Q: What does ML-r2SCAN+rVV10 with HSE06 band edges give for I-42d ZnSnP2 (101) with a Fd-3m ZnAl2O4 (111) overlayer?
A: The Ev(ZnAl2O4) - Ev(ZnSnP2) is -2.51 eV.

Q: What does ML-r2SCAN+rVV10 with HSE06 band edges give for Fm-3m CaF2 (110) with a P21/c LaTaO4 (001) overlayer?
A: The Ev(LaTaO4) - Ev(CaF2) is 2.79 eV.

Task: estimate the ML-r2SCAN+rVV10 with HSE06 band edges result for F-43m BeSe (100) with a P4/nmm WO3 (001) overlayer.
Answer: Ev(WO3) - Ev(BeSe) -2.16 eV

Q: What does ML-r2SCAN+rVV10 with HSE06 band edges give for I4/mmm K2HgO2 (001) with a Fm-3m NaF (100) overlayer, fit 2?
A: The Ev(NaF) - Ev(K2HgO2) is -3.63 eV.

Q: What does ML-r2SCAN+rVV10 with HSE06 band edges give for F-43m InP (110) with a Fd-3m C (111) overlayer, fit 2?
A: The Ev(C) - Ev(InP) is -0.03 eV.

Task: estimate the ML-r2SCAN+rVV10 with HSE06 band edges result for Fm-3m LiBr (100) with a Cc Ga2Se3 (010) overlayer.
Answer: Ev(Ga2Se3) - Ev(LiBr) 1.82 eV

Task: estimate the ML-r2SCAN+rVV10 with HSE06 band edges result for R-3m KLaO2(0001) on I-42d CuGaS2(110).
Answer: Ev(KLaO2) - Ev(CuGaS2) 1.25 eV

Task: estimate the ML-r2SCAN+rVV10 with HSE06 band edges result for I-4 Cu2ZnSnS4 (001) with a F-43m SiC (110) overlayer, fit 3.
Answer: Ev(SiC) - Ev(Cu2ZnSnS4) -0.64 eV

Q: What does ML-r2SCAN+rVV10 with HSE06 band edges give for C2/m As2Te3 (001) with a Fm-3m PbSe (100) overlayer?
A: The Ev(PbSe) - Ev(As2Te3) is 0.25 eV.

Q: What does ML-r2SCAN+rVV10 with HSE06 band edges give for R-3c Al2O3 (0001) with a C2/c GdNbO4 (010) overlayer (remark: 4f levels left out)?
A: The Ev(GdNbO4) - Ev(Al2O3) is -0.91 eV.

Task: estimate the ML-r2SCAN+rVV10 with HSE06 band edges result for Fm-3m Li2Se (111) with a Pa-3 MgTe2 (110) overlayer.
Answer: Ev(MgTe2) - Ev(Li2Se) 0.35 eV

Q: What does ML-r2SCAN+rVV10 with HSE06 band edges give for Pnma SnS (100) with a Pnma SrCaSi (100) overlayer?
A: The Ev(SrCaSi) - Ev(SnS) is 0.57 eV.

Task: estimate the ML-r2SCAN+rVV10 with HSE06 band edges result for I4/mmm SrO2 (001) with a P4/nmm CaHCl (001) overlayer.
Answer: Ev(CaHCl) - Ev(SrO2) -1.19 eV

Task: estimate the ML-r2SCAN+rVV10 with HSE06 band edges result for P4mm PbTiO3 (100) with a P-3c1 Mg4Nb2O9 (0001) overlayer.
Answer: Ev(Mg4Nb2O9) - Ev(PbTiO3) -1.46 eV

Task: estimate the ML-r2SCAN+rVV10 with HSE06 band edges result for Fm-3m SrF2 (111) with a Fm-3m LaP (100) overlayer.
Answer: Ev(LaP) - Ev(SrF2) 6.15 eV

Task: estimate the ML-r2SCAN+rVV10 with HSE06 band edges result for Fm-3m PbTe(111) on Immm CsO(010).
Answer: Ev(PbTe) - Ev(CsO) 0.22 eV